Estimated by a model fitted to DFT

monoclinic Ga₂O₃, pair made of a sulfur dopant on an oxygen site and a phosphorus dopant on a gallium site by estimated hybrid DFT (HSE06) -> pair binding energy (positive means attraction) for P_Ga (q = 0) + S_O (q = 0) -> (P_Ga–S_O) (q = 0) 0.33 eV
2H-WSe2 (P63/mmc), Ti on W's site next to interstitial Li by estimated hybrid DFT (HSE06) -> pair binding energy (positive means attraction) for E_F at midgap 0.87 eV
diamond (C), pair made of a sodium interstitial defect and a manganese interstitial defect by ML-estimated hybrid DFT (HSE06) -> pair binding energy (positive means attraction) for neutral pair from neutral constituents 2.55 eV
diamond-cubic Ge (Fd-3m), pair made of a substitutional lutetium dopant and a substitutional chlorine dopant by ML-hybrid DFT (HSE06) (remark: shallow levels aren't counted) -> (0/+) CTL above the VBM 0.42 eV
rutile GeO₂, pair made of a lutetium dopant on a germanium site and a fluorine dopant on an oxygen site by ML-predicted hybrid DFT (HSE06) (remark: shallow levels aren't counted) -> donor ionization energy (0/+) 3.46 eV
Y₂O₃ (Ia-3), V_O-mediated Te_O diffusion, bixbyite, +2 charge state by ML-DFT (r2SCAN) -> migration barrier 2.45 eV
HfZrO4 (Pc), K on Hf's site next to interstitial O, an ordered alloy by ML-hybrid DFT (HSE06) (remark: shallow levels aren't counted) -> (−/0) CTL below the CBM 4.36 eV
Mo (Im-3m), V_Mo-mediated B_Mo diffusion, bcc by surrogate DFT (r2SCAN) -> migration barrier 1.39 eV
θ-Al₂O₃, pair made of a tin dopant on an aluminum site and a fluorine dopant on an oxygen site by ML-estimated hybrid DFT (HSE06) -> pair binding energy (positive means attraction) for F_O (q = +1) + Sn_Al (q = +1) -> (F_O–Sn_Al) (q = +2) -0.76 eV
alpha-SnO (P4/nmm), pair made of a titanium dopant on a tin site and a sodium dopant on a tin site by ML-estimated hybrid DFT (HSE06) -> pair binding energy (positive means attraction) for E_F at the CBM 0.02 eV
diamond cubic Si, pair made of a carbon interstitial defect and a substitutional phosphorus dopant by estimated hybrid DFT (HSE06) (remark: shallow levels aren't counted) -> acceptor ionization energy (−/0) 0.89 eV
zinc-blende ZnS (F-43m), In on Zn's site next to Li on Zn's site by ML-predicted hybrid DFT (HSE06) -> pair binding energy (positive means attraction) for In_Zn (q = +1) + Li_Zn (q = -1) -> (In_Zn–Li_Zn) (q = 0) 0.49 eV
rutile SnO₂ (P4₂/mnm), pair made of an antimony dopant on a tin site and a beryllium dopant on a tin site by ML-predicted hybrid DFT (HSE06) -> pair binding energy (positive means attraction) for neutral pair from neutral constituents 2.43 eV
wurtzite AlN, pair made of a phosphorus dopant on a nitrogen site and a lithium dopant on an aluminum site by ML-predicted hybrid DFT (HSE06) (remark: shallow levels aren't counted) -> (0/2+) CTL above the VBM 1.69 eV
ZnGaInO₄ (P2/m), pair made of a niobium dopant on an indium site and a cadmium dopant on an indium site, atomically ordered alloy by ML-hybrid DFT (HSE06) -> pair binding energy (positive means attraction) for neutral pair from neutral constituents 3.23 eV
ferroelectric orthorhombic HfO₂, pair made of a nitrogen interstitial defect and an yttrium dopant on a hafnium site by ML-predicted hybrid DFT (HSE06) -> pair binding energy (positive means attraction) for Y_Hf (q = -1) + Nᵢ (q = +3) -> (Y_Hf–Nᵢ) (q = +2) 0.82 eV